Learned estimates of DFT results for possibly hypothetical materials:

ML-r²SCAN+rVV10 run on 65HfO2-33.5SiO2-1.5Nb2O5 glass (mol%) (remark: a learned potential made the glass) finished: Young's modulus = 109 GPa
ML-r²SCAN+rVV10 run on 42.1ZrO2-40.9SiO2-10.5Ta2O5-6.4Nb2O5 glass (mol%) (remark: a learned potential made the glass) finished: Young's modulus = 86 GPa
ML-r²SCAN+rVV10 run on 20.5Al2O3-41HfO2-38.6ZnO glass (mol%) (remark: a learned potential made the glass) finished: Young's modulus = 129 GPa
ML-DFT (r2SCAN) run on non-crystalline Nb33Fe52B15 (remark: a learned potential made the glass; the modulus is about 15% above a fully relaxed glass's) finished: Young's modulus = 154 GPa
ML-r²SCAN+rVV10 run on Si84Zr12O4 glass (ρ = 2.291 g/cm³) (remark: a learned potential made the glass) finished: Young's modulus = 112 GPa
ML-r²SCAN+rVV10 run on Si16Ge31Se53 glass (remark: a learned potential made the glass) finished: Young's modulus = 24.8 GPa
ML-r²SCAN+rVV10 run on N19H39Zr31Si11 glass (ρ = 2.708 g/cm³) (remark: a learned potential made the glass) finished: Young's modulus = 189 GPa
ML-r²SCAN+rVV10 run on Sb25Ag12S30Te33 glass (remark: a learned potential made the glass) finished: Young's modulus = 24.4 GPa
ML-r²SCAN+rVV10 run on 75.8ZrO2-24.2Ta2O5 glass (mol%) (remark: a learned potential made the glass) finished: Young's modulus = 121 GPa
ML-r²SCAN+rVV10 run on amorphous Sn14Ge8Te78 (remark: a learned potential made the glass) finished: Young's modulus = 21.9 GPa
ML-r²SCAN+rVV10 run on 89.2Ga2O3-3.9La2O3-2.9Ta2O5-3.9SiO2 glass (mol%) (remark: a learned potential made the glass) finished: Young's modulus = 112 GPa
ML-r²SCAN+rVV10 run on 74.3HfO2-9.3P2O5-8.7TiO2-7.7ZrO2 glass (mol%) (remark: a learned potential made the glass) finished: Young's modulus = 118 GPa
ML-r²SCAN+rVV10 run on amorphous Si12Ge7Te43Se38 (remark: a learned potential made the glass) finished: Young's modulus = 15.5 GPa
ML-r²SCAN+rVV10 run on amorphous Si77Zr23 oxynitride with 43% N (remark: a learned potential made the glass) finished: Young's modulus = 136 GPa
ML-r²SCAN+rVV10 run on Si70N30 glass (ρ = 2.593 g/cm³) (remark: a learned potential made the glass) finished: Young's modulus = 159 GPa
ML-r²SCAN+rVV10 run on 48.4TiO2-41.8ZrO2-9.9Ta2O5 glass (mol%) (remark: a learned potential made the glass) finished: Young's modulus = 122 GPa
ML-r²SCAN+rVV10 run on amorphous Si42Te46Se12 (remark: a learned potential made the glass) finished: Young's modulus = 21.3 GPa
ML-r²SCAN+rVV10 run on 84.4SnO2-12.1Al2O3-3.5In2O3 glass (mol%) (remark: a learned potential made the glass) finished: Young's modulus = 137 GPa
ML-r²SCAN+rVV10 run on amorphous Mg45Fe39Hf16 oxide (remark: a learned potential made the glass) finished: Young's modulus = 121 GPa
ML-DFT (r2SCAN) run on amorphous Ni51K30P19 (remark: a learned potential made the glass; the modulus is about 15% above a fully relaxed glass's) finished: Young's modulus = 35.7 GPa
ML-r²SCAN+rVV10 run on Sb27Li17S56 glass (remark: a learned potential made the glass) finished: Young's modulus = 25.1 GPa
ML-r²SCAN+rVV10 run on amorphous C55N22Si10H13 at 2.307 g/cm³ (remark: a learned potential made the glass) finished: Young's modulus = 190 GPa
ML-r²SCAN+rVV10 run on Nb0.96Ta0.04O1.912N0.392 glass (remark: a learned potential made the glass) finished: Young's modulus = 91 GPa
ML-DFT (r2SCAN) run on amorphous Fe56B37Ga7 (remark: a learned potential made the glass; the modulus is about 15% above a fully relaxed glass's) finished: Young's modulus = 204 GPa